Compound  Symmetry  Case  Functional  Remark  Result
orthorhombic Ga₂ZrHf  Amm2  -  ML-r²SCAN  -  ΔHf -0.7 eV/atom
cubic Mn₄SeS₃  P-43m  Mnᵢ diffusion, ion charge: 2, path: the easiest  ML-r2SCAN on a learned potential's paths  -  activation energy for migration 0.9 eV
amorphous Ge₂₇Si₂₂Sb₁₁Te₄₀  -  -  ML-r2SCAN+rVV10  a learned potential made the glass  Young's modulus of elasticity 33 GPa
hexagonal NaTb₃GeS₇  P6₃  -  ML-r²SCAN  without LO-TO splitting  ω_max(Γ) 430 1/cm
Mg8Ca8OSe8S7  Cm  -  ML-HSEsol  -  ΔHf -2.0 eV/atom
Ba3TiZr2O9  C2/m  -  ML-r2SCAN+U and HSE06  -  εs 96
amorphous Al₂O₃ covered by Be₃Ti, interfacial oxygen 4.5 nm⁻²  -  -  ML-r²SCAN  a learned potential made the glass  unrelaxed interfacial separation energy per unit area 2.6 J/m^2
tetragonal WMoRe₂Ti₂S₆O₆  P4/mbm  neutral O vacancy, O-rich  ML-r²SCAN  -  formation energy 5.0 eV
Zr3O  Imma  (121) surface  ML-r²SCAN  -  surface energy σ 1.9 J/m^2
LaCuO₃(10-14) (R-3c)/PdGa(100) (P2₁3) junction  -  -  ML-r2SCAN+rVV10  this method failed a lab check  separation work 2.3 J/m^2
amorphous Ge₁₇Se₆₉S₁₄  -  -  ML-r2SCAN+D3  a learned potential made the glass  estimated energy gap excluding band tails 1.8 eV
rhombohedral Cu₃Fe₂CsP₂  R-3m  -  ML-PBEsol  -  bulk elastic modulus 73 GPa